| crystal | symmetry | system | theory | remark | result |
|---|---|---|---|---|---|
| Ag1 P5 | Pmc2_1 | 300 K | ML-r2SCAN meta-GGA | - | lattice thermal conductivity without isotope scattering 1.63 W/m·K |
| Ag2GeS3(110) (Cmc2_1)/ZnTe(100) (F-43m) | - | - | ML-r2SCAN+rVV10 with HSE06 band edges | - | valence band offset of Ag2GeS3 with respect to ZnTe -0.60 eV |
| CaNi5MnO8 | Immm | (001) surface | ML-r2SCAN meta-GGA | - | surface energy 1.18 J/m^2 |
| (11-23)-oriented As1 Ge1 Mo2 surface | P-6m2 | - | ML-DFT (PBEsol) | - | surface energy 2.17 J/m^2 |
| (201)-oriented Be2 F8 Sn1 surface | Pbam | - | ML-r2SCAN meta-GGA | - | surface energy 0.36 J/m^2 |
| Ni1 O6 V2 | C2/m | - | ML-r2SCAN+U | - | estimated energy gap 2.48 eV |
| CuPd(110) on Pb-ended PbTiO3(100) (tetragonal perovskite structure) | - | - | ML-r2SCAN+rVV10 with HSE06 band edges | - | n-type SBH 1.57 eV |
| Fddd TiSi2(010) on Fddd Ag2SO4(111) | - | - | ML-r2SCAN+rVV10 with HSE06 band edges | this method failed a lab check | n-type SBH 0.63 eV |